Source of all values: a machine-learned model estimating the named method's output, not calculations or measurements. Some random noise has been added.

At the ML-predicted r²SCAN level, the segregation energy (energy change on moving the dopant from inside the semiconductor to its most stable interface site) for the Sc/Ge(001) interface with an interstitial Sc atom (remark: an idealized interface) is -0.66 eV.
The ML-predicted r²SCAN result for the segregation energy (final minus initial energy as the dopant leaves the semiconductor interior for the best interface site) of one Fe atom in an interstitial position where TiNi2Ga meets Si(111) (remark: an idealized interface) is -0.7 eV.
Next is an extra Mn atom between lattice sites attached to a vacancy decorated with three Zn on adjacent substitutional sites in α-Ge, where ML-predicted HSE puts the sequential binding energy (energy with which the preformed neutral cluster holds one further neutral interstitial) at 1.72 eV.
Note on the Au-S pair (Au_i–S_Si) in zinc-blende Si0.5Ge0.5 (atomically ordered alloy): E_bind (neutral pair from neutral constituents, > 0 is attractive) with ML-predicted HSE is about 1.5 eV.
